A machine-learned model estimated all of the following values to approximate the stated functional; they are not calculations or measurements. Some random noise has been added.

Checked the estimated HSE06 binding energy (cost of moving the two defects far apart, all species neutral) for the first-neighbour pair formed by substitutional Se on the Si site and the Au_Ge substitutional defect in SiGe, ordered as zinc blende (the real alloy is random) and got about 1.89 eV.
Question: For substitutional Te directly beside substitutional Cl on the Ge site in germanium, what is the binding energy (energy released when two neutral defects form a neutral pair) in estimated HSE06? Answer: 2.2 eV.
The binding energy (neutral pair relative to its separate neutral parts, positive if bound) obtained with estimated HSE06 for a single Mn interstitial in the first coordination shell of the Pt_Ge substitutional defect in SiGe, ordered as zinc blende (the real alloy is random) is 1.86 eV.
Checked the estimated HSE06 pair binding energy (neutral charge states, negative if unbound) for a pair of adjacent defects in SiGe, ordered as zinc blende (the real alloy is random) comprising Sb at a site normally held by Si and substitutional Be on the Ge site and got 1.9 eV.
According to estimated HSE06, the pair binding energy (energy of the isolated neutral defects minus that of the neutral pair) for interstitial B and substitutional Ru in adjacent positions in the Ge lattice equals 2.33 eV.
Q: What is the estimated HSE06 neutral-pair binding energy (positive when the pair is more stable than its separate neutral parts) for the nearest-neighbour configuration of one Zr atom in place of a host Ge atom and N substituting for Ge in SiGe (F-43m)? A: about 2.1 eV.
For reference, the estimated HSE06 incremental interstitial binding energy for the defect in silicon made by adding interstitial Fe to a single N2V defect (remark: all defects neutral) is 1.3 eV.
For the H_i defect added to a single Be4V defect in Si, the estimated HSE06 interstitial detachment energy (cost of moving the added interstitial far from the cluster, all species neutral) is 1.9 eV.
The value we adopt for the estimated HSE06 neutral-pair binding energy (positive when the pair is more stable than its separate neutral parts) of substitutional Cr on the Ge site as a nearest neighbour of B at a site normally held by Ge in SiGe (F-43m) is 0.3 eV.
In the estimated HSE06 description of an extra Pd atom between lattice sites as a nearest neighbour of Mo at an interstitial site in Ge, the neutral-pair binding energy is 0.8 eV.
Here the binding energy for the Ba-on-Ge substitution immediately neighbouring the Br_Ge substitutional defect in Ge (Fd-3m) (remark: all defects neutral) is given by estimated HSE06 as 3.4 eV.
The estimated HSE06 prediction for the interstitial trapping energy of the Zr_i defect bound to a dopant-vacancy complex of composition BV in Si (remark: all defects neutral) is 4.3 eV.
